Provenance: each value below was estimated by a machine-learned model emulating the named method, and none was calculated or measured. Some random noise has been added.

Checked the estimated r2SCAN segregation energy (negative when the best interface site is more stable than a site inside the semiconductor) for one Pd atom in an interstitial position at the Ge(110) face beneath a layer of ErSi (remark: an idealized interface) and got -1.9 eV.
The predicted segregation energy (final minus initial energy as the dopant leaves the semiconductor interior for the best interface site) for substitutional Zn located at the Si(110)/Hf (hcp) boundary (remark: an idealized interface), using estimated r2SCAN, is -1.8 eV.
[estimated r2SCAN] The dopant segregation energy (positive if the dopant prefers the semiconductor interior to every interface site) for the Co_i defect at the boundary between Si(001) and a film of amorphous La2O3 (remark: an idealized interface; a learned potential made the glass) is about 0.2 eV.
With estimated r2SCAN, the interfacial dopant segregation energy for MoIr3 on SiGe(001) with an interstitial Al atom at the interface (remark: an idealized interface) is about -4.0 eV.
